ML-DFT (r2SCAN) gives tetragonal Y₄Al₂Ga₃Ag₂Pt (P4/mmm, No. 123) an elastic stiffness constant C33 of 146 GPa.